Surrogate-model predictions for real and hypothetical materials.

Calculations on CePSe$_{4}$Cl in P-1 with ML-r2SCAN+rVV10 yield a Young's modulus of 25.0 GPa.